SrSc2TiS6 [P2]; ML-DFT-r2SCAN; κ_L (avg., isotopically pure, 300 K, r2SCAN-BTE): 1.87 W/m·K
TaB on top of GaN(0001); ML-DFT-r2SCAN; interface energy: 1.69 J m⁻²
MgSe (magnesium selenide) [P63mc], H interstitial; ML-r2SCAN+rVV10 with HSE06 band edges (remark: further charges may be stable); trap level E_t − E_v (+1/0): 2.01 eV
Tm(OH)2Cl [P21/m], (10-1) surface, from the bulk band edges; ML-DFT-HSE06 (remark: 4f levels left out); valence band maximum below the vacuum level: 7.63 eV
CoBr2 (cobalt(II) bromide) [Pnma]; ML-r2SCAN+rVV10; predicted E_g: 1.45 eV
(10-2) GeAs2O7 surface [P-1]; ML-DFT-r2SCAN; surface energy: 0.75 J m⁻²
CaYCo [Pnma]; ML-DFT-r2SCAN; K_0: 37.8 GPa
(012) SiIrS surface [P21/c]; ML-r2SCAN+rVV10; valence band maximum below the vacuum level: 5.43 eV